1. a-Fe80Si3B13C4: ML-r2SCAN (remark: a learned potential made the glass; the modulus is about 15% above a fully relaxed glass's) elastic modulus (E) 167 GPa
2. non-crystalline 59.8Al2O3·29.1SiO2·11.1Ta2O5: ML-r²SCAN+rVV10 (remark: a learned potential made the glass) elastic modulus (E) 128 GPa
3. a-Zr83Ba17: ML-r2SCAN (remark: a learned potential made the glass; the modulus is about 15% above a fully relaxed glass's) elastic modulus (E) 38.6 GPa
4. non-crystalline Si0.5Al0.5O0.634N0.744: ML-r²SCAN+rVV10 (remark: a learned potential made the glass) elastic modulus (E) 189 GPa
5. non-crystalline La7Sb9Te81Se3: ML-r²SCAN+rVV10 (remark: a learned potential made the glass) elastic modulus (E) 21.0 GPa
6. amorphous Te12As58S30: ML-r²SCAN+rVV10 (remark: a learned potential made the glass) elastic modulus (E) 19.3 GPa
7. non-crystalline Nb4Ge26As39Se31: ML-r²SCAN+rVV10 (remark: a learned potential made the glass) elastic modulus (E) 29.3 GPa
8. amorphous Sr47Al40La13 oxynitride with 46% N: ML-r²SCAN+rVV10 (remark: a learned potential made the glass) elastic modulus (E) 79 GPa